crystal  symmetry  case  method  remark  result
amorphous titanium aluminum oxide (Ti0.67Al0.33O1.835)  -  -  ML-r2SCAN+rVV10  a learned potential made the glass  mass density 3.7 g/cm3
CuZn(110) in contact with W-terminated WC(0001)  -  -  ML-r2SCAN+rVV10  this method failed a lab check  interface separation energy 4.0 J/m2
Br2 O1 Sr2  No. 4  La dopant on a Sr site  ML-r2SCAN with HSE06 band edges  further charges may be stable  (0/+) defect level above the top of the valence band 4.5 eV
In0.4375Ga0.5625Sb/In0.625Ga0.375As0.6875Sb0.3125 on InAs0.75P0.25(110)  -  -  ML-HSE06 with spin–orbit coupling  this method failed a lab check  conduction band lineup (In0.625Ga0.375As0.6875Sb0.3125 measured from In0.4375Ga0.5625Sb) -0.6 eV